ML-HSE06 with spin–orbit coupling gives the Cd$_{0.3125}$Mg$_{0.6875}$Se/In$_{0.375}$Al$_{0.625}$As$_{0.75}$P$_{0.25}$ interface on a (001) InP substrate (remark: this method failed a lab check) a CBO (In$_{0.375}$Al$_{0.625}$As$_{0.75}$P$_{0.25}$ − Cd$_{0.3125}$Mg$_{0.6875}$Se) of 0.2 eV.

ML-RPBE gives the (010) surface plane of PdSbSe (Pca2$_{1}$, no. 29) an energy of oxygen adsorption with the revised Perdew–Burke–Ernzerhof (RPBE) functional of 1.9 eV.

ML-r²SCAN+rVV10 with HSE06 band edges gives an ErMg(110) contact to trigonal silica(10$\bar{1}$0) (remark: this method failed a lab check; 4f levels left out) a Φ$_{Bn}$ of 2.5 eV.

ML-HSE06 gives the (021) surface of SrIn2(N2O7)2 (P-1) (from the bulk band edges) an ionization energy of 9.1 eV.

ML-HSE06 predicts that Sm$_{3}$Ag$_{3}$As$_{4}$ (I$\bar{4}$3d, no. 220) (remark: 4f levels left out) has an estimated E$_{gap}$ of 1.2 eV.

an ML model of a dielectric-dependent hybrid with spin–orbit coupling gives the lead metastannate/lanthanum scandate interface on a (001) La$_{0.5}$Bi$_{0.5}$In$_{0.5}$Y$_{0.5}$O$_{3}$ substrate (remark: this method failed a lab check) a CBO (LaScO$_{3}$ − PbSnO$_{3}$) of 2.6 eV.

ML-r²SCAN on a learned potential's paths gives S vacancy hopping in Ca$_{2}$CrNbS$_{6}$ (C2/m, no. 12) (ion charge: -2, path: the easiest) a migration energy barrier of 0.8 eV.

ML-r2SCAN predicts that amorphous Ge51Mg49 oxide (remark: a learned potential made the glass) has an estimated electronic gap counting tail states of 3.5 eV.